All values below are estimates from a machine-learned model of what the named method would give, not calculations or measurements. Some random noise has been added.

Question: For an extra Zn atom between lattice sites where NiGe meets Ge(111) (remark: an idealized interface), what is the segregation energy (negative when the best interface site is more stable than a site inside the semiconductor) in ML-predicted DFT-r2SCAN? Answer: -2.1 eV.
With ML-predicted DFT-HSE06, the stepwise interstitial binding energy for the defect in diamond cubic Si (Fd-3m) made by adding a single vanadium interstitial to a monovacancy with two Al substituted in its first shell (remark: all defects neutral) is 2.5 eV.
Within ML-predicted r²SCAN+rVV10, the relaxed separation work (lower of the values for leaving the impurity on the film or on the substrate) for the RuAl(110)/Sr-terminated orthorhombic perovskite-type SrHfO₃(101) interface after the addition of 4.5 atoms of B per square nanometre (remark: this method failed a lab check: a work of adhesion's change between two substrates) comes to 2.0 J m-2.
For a system consisting of a Sn_Ge-Nb_Ge pair in diamond-cubic germanium, the ML-predicted DFT-HSE06 binding energy Eb for neutral pair from neutral constituents (positive if bound) is 0.2 eV.
If ML-predicted DFT-HSE06 is used for the complex formed by substitutional chlorine and cobalt in an interstitial position in silicon-I, the resulting E$_{b}$ (neutral pair from neutral constituents, positive means attraction) is about 2.03 eV.
We report the ML-predicted DFT-r2SCAN bulk-to-interface segregation energy for S on a host lattice site where BaSi₆ meets Si(001) (remark: an idealized interface) as about -3.1 eV.
In this work, the work of adhesion (energy per area to part the interface into relaxed surfaces, leaving the impurity where the energy is lower) for an overlayer of Ag(001) on wurtzite-type ZnO(101̄0) with an amount of F equivalent to 0.25 ML at the buried interface (remark: this method failed a lab check: a work of adhesion's change between two substrates) at the ML-predicted r²SCAN+rVV10 level is 1.3 J m-2.
For the Cr(110)/Fe2P-type Pd₂Si(112̄1) interface with B at an areal density of 8.5 nm^-2 (remark: not checked against measurements), we find the ML-predicted DFT-r2SCAN relaxed film-substrate work of separation to be 2.92 J m-2.
Using ML-predicted DFT-HSE06, we find that the binding energy (positive if they attract) (between neutral defects) for Re on Ga's site next to interstitial Mn in zinc-blende GaP (F-43m) is 1.8 eV.
Our ML-predicted DFT-r2SCAN estimate of the work of separation after relaxation for the Cu(001)/rutile-type SnO₂(110) junction incorporating a sheet density of 4.7e14 N atoms per cm² (remark: not checked against measurements) is 0.7 J m-2.
Based on ML-predicted DFT-HSE06, the Eb for neutral pair from neutral constituents (positive = bound) for the Cr-Br pair (Cr(i)–Br(O)) in corundum (alumina) is estimated at -0.87 eV.
